This document contains no calculations or measurements, only machine-learned estimates of what each named method would give. Some random noise has been added.

The binding energy (positive if they attract) (between neutral defects) for interstitial Na next to interstitial Ni in alpha-quartz GeO2 (P3121), according to ML-estimated HSE, is 1.7 eV.
When As on O's site next to P on O's site in InGaZnO4 (P2/m, an ordered alloy) is treated with ML-estimated HSE, the pair binding energy for neutral defects (positive = bound) is about 1.1 eV.
This section concerns a nearest-neighbor Al_i–Cr_Ga pair in CuAu-type As2GaIn (ordered alloy), whose binding energy (positive if they attract) (between neutral defects) in ML-estimated HSE is 0.9 eV.
For the binding energy (positive if they attract) (between neutral defects) for a Br dopant on an O site adjacent to the O vacancy in alpha-quartz SiO2 (P3221), the ML-estimated HSE value is 0.9 eV.
Q: What is the ML-estimated HSE pair binding energy (positive = bound) for neutral pair from neutral constituents for the Al–N complex (Al_Sn–Nᵢ) in α-SnO (P4/nmm, No. 129)? A: 1.3 eV.
Property: binding energy for neutral pair from neutral constituents (energy released on pairing); system: the B_i–As_O complex in α-SnO (P4/nmm, no. 129); ML-estimated HSE value: about 1.4 eV.
Next is tin at the titanium position adjacent to niobium at the strontium position in tetragonal SrTiO<sub>3</sub> (I4/mcm, no. 140), where ML-estimated HSE puts the E<sub>bind</sub> for neutral defects (> 0 is attractive) at about 0.2 eV.
We report the ML-estimated HSE binding energy Eb (neutral pair from neutral constituents, energy released on pairing) for the vacancy–palladium complex (V_C–Pd_i) in 4H-silicon carbide as 6.55 eV.
Entry for F at a site normally held by Mo and a single F atom replacing Mo in adjacent positions in the 1L-MoTe2 lattice: ML-estimated HSE binding energy (neutral pair relative to its separate neutral parts, positive if bound) = 1.66 eV.
When As on P's site next to Si on P's site in zinc-blende InP (F-43m) is treated with ML-estimated HSE, the binding energy (positive means attraction) for neutral defects is 0.2 eV.
ML-estimated HSE predicts the binding energy of the complex (positive means attraction) for neutral defects for O-site Bi adjacent to a Zr interstitial defect in cubic yttria (Ia-3, no. 206) to be about 3.2 eV.
Here the pair binding energy for one Na atom in place of a host W atom and the Na-on-W substitution in adjacent positions in the 1L-WSe2 lattice (remark: all defects neutral) is given by ML-estimated HSE as 0.6 eV.
For Bi on O's site next to interstitial vanadium in rhombohedral LaAlO3 (R-3c), the ML-estimated HSE binding energy (positive if they attract) (between neutral defects) is 4.1 eV.
The binding energy of the complex (neutral pair from neutral constituents, positive means attraction) for As on O's site next to Sr on Ce's site in ceria (CeO2) (Fm-3m), according to ML-estimated HSE, is 1.8 eV.
In this work, the binding energy Eb (energy released on pairing) for neutral defects for substitutional C on the Ti site complexed with the Na interstitial (C_Ti–Na_i) in anatase (titanium dioxide) at the ML-estimated HSE level is 1.6 eV.
Within the ML-estimated HSE approximation, the binding energy (positive if they attract) (between neutral defects) for Cl on C's site next to interstitial Fe in 3C-SiC (F-43m) takes the value 1.69 eV.
Note that the ML-estimated HSE binding energy E_b (isolated defects minus complex) for neutral defects for Be on Zr's site next to Cl on O's site in ZrSiO4 (I41/amd) is 7.0 eV.
The binding energy E$_b$ (> 0 is attractive) for neutral defects that ML-estimated HSE assigns to a Cu-vacancy complex in cubic diamond (C) is 6.7 eV.
